None of the values below was calculated or measured; each is a machine-learned estimate of what the named method would yield. Some random noise has been added.

We report the ML-predicted HSE06 neutral binding energy (referenced to the two isolated neutral defects, positive if pairing is favoured) for the Br_Si substitutional defect in the first coordination shell of S at an interstitial site in SiGe, ordered as zinc blende (the real alloy is random) as 2.7 eV.
In ML-predicted r2SCAN+rVV10, the work of separation (relaxed separated slabs minus the joined interface, per unit area, with the impurity on its preferred side) associated with Nb(110) on delafossite-type PtCoO2(01-12) with 10.9 atoms/nm² of Si where the two meet (remark: this method has passed no lab check, and failed one on pairs that react) is 2.56 J/m2.
Method: ML-predicted r2SCAN; property: relaxed work of separation (cost per unit area of detaching the film, with the impurity on the more favourable face); structure: the CuPd(110)/zircon-type YVO4(100) interface with an amount of O equivalent to 0.71 ML (remark: not checked against measurements); value: about 0.1 J/m².
The ML-predicted HSE06 number for the overall cluster binding energy (all species neutral, positive when more stable than the fully separated parts) of a vacancy with one Si and one Bi on neighbouring lattice sites in germanium is 1.9 eV.
The ML-predicted HSE06 functional places the association energy (energy released on pairing, with all species neutral) for the nearest-neighbour configuration of Cr on the Ga sublattice and Au occupying one In site in InGaAs2 (P-4m2) at 0.34 eV.
We consider CuAu(101) on C40-type TaSi2(11-21) with 0.61 ML of P trapped beneath the film (remark: this method has passed no lab check, and failed one on pairs that react), for which the ML-predicted r2SCAN+rVV10 work of separation (relaxed separated slabs minus the joined interface, per unit area, with the impurity on its preferred side) is 1.2 J/m2.
The short answer is that the ML-predicted HSE06 pair binding energy for the nearest-neighbour pair of substitutional Na on the W site and Au substituting for W in WSe2 (P63/mmc) (remark: all defects neutral) is 0.69 eV.
Within the ML-predicted HSE06 approximation, the defect-pair binding energy (all species neutral, positive for attraction) for a substitutional Br atom paired with Br on the Si sublattice at nearest-neighbour distance in Si (Fd-3m) takes the value about 2.86 eV.
With ML-predicted HSE06, the defect-defect binding energy for SiGe, ordered as zinc blende (the real alloy is random) containing Ca at a site normally held by Si and S at an interstitial site as nearest neighbours (remark: all defects neutral) is 1.84 eV.
Method: ML-predicted r2SCAN; property: best-site segregation energy; structure: the Pd interstitial located at the Si(110)/La (fcc) boundary (remark: an idealized interface); value: -2.6 eV.
The ML-predicted r2SCAN data give the best-site segregation energy (interface minus semiconductor interior) for the N_i defect at the boundary between Si(110) and a film of Mo (remark: an idealized interface) as -2.1 eV.
For the segregation energy (final minus initial energy as the dopant leaves the semiconductor interior for the best interface site) for C on the Si sublattice where TiPdGe meets Si(001) (remark: an idealized interface), the ML-predicted r2SCAN value is -0.88 eV.
Result for the Ti(0001)/HfC(001) (rock salt structure) junction incorporating 8.4 atoms of Mn per square nanometre (remark: this method has passed no lab check, and failed one on pairs that react), ML-predicted r2SCAN+rVV10 level, relaxed work of separation: 4.2 J/m2.
Here the binding energy (drop in energy from two distant neutral defects to one neutral pair) for a pair of adjacent defects in α-Al2O3 comprising the W interstitial and Se occupying one O site is given by ML-predicted HSE06 as 0.0 eV.
We report the ML-predicted r2SCAN+rVV10 interfacial work of separation for the Cu(111)/ZrO2-ended BaZrO3(001) (cubic perovskite structure) junction incorporating a sheet density of 1.9e14 O atoms per cm² (remark: this method failed a lab check: a work of adhesion's change between two substrates) as about 1.3 J/m2.
Q: What is the ML-predicted r2SCAN segregation energy (minimum dopant energy over interface sites minus its energy within the semiconductor) for interstitial Zr at the Ca5Si3/Ge(001) interface (remark: an idealized interface)? A: about -2.6 eV.
The dopant segregation energy obtained with ML-predicted r2SCAN for a single Sb atom replacing Ge at the V5Si3/Ge(001) interface (remark: an idealized interface) is about -1.39 eV.
Here the impurity-modified work of separation for Ag(001) on Ta-ended Ta2AlC(0001) (211 MAX structure) with 1.18 ML of H trapped beneath the film (remark: this method has passed no lab check, and failed one on pairs that react) is given by ML-predicted r2SCAN+rVV10 as about 1.31 J/m².
